{"compound": "amorphous SiZnO3 on 4H-SiC", "method": "ML-r2SCAN with hybrid band edges", "remark": "a learned potential made the glass; this method failed a lab check", "electron barrier [eV]": 0.48}
{"compound": "amorphous Hf0.6Al0.4O0.72N0.72 on Si", "method": "ML-r2SCAN with hybrid band edges", "remark": "a learned potential made the glass; this method failed a lab check", "electron barrier [eV]": 0.85}